Estimates for ideal, clean interfaces

formula	method	remark	work of separation (WoS) [J m-2]
NbAu2 (10-11) (P6/mmm)/Hf5Ge3 (10-11) (P6_3/mcm) interface	ML-r2SCAN+rVV10	-	3.55
Zr5Te4 (110) (I4/m)/NaHoS2 (10-14) (R-3m) interface	ML-r2SCAN+rVV10	this method failed a lab check: work of separation	0.81